# Predictions of a model fitted to DFT (not simulated directly)

When a C substitutional on N in Ra2SrMg9Ti3N12 (P-1) (defect formation energy minimized over growth conditions) is calculated with ML-r2SCAN with HSE06 band edges (remark: further charges may be stable), the formation energy with Fermi level at valence band top (charge 0) is 2.1 eV. When RbMnYSe3 (Pbcm) is calculated with ML-DFT-r2SCAN, the mean field temperature is 331 K.